Compound & Space group & Functional & Shear wave velocity [km s⁻¹] \\
\hline
Ni2InSb3 & P2_1 & ML-r2SCAN+rVV10 & 2.25 \\
Y2TmNi9 & R32 & ML-DFT-r2SCAN & 2.61 \\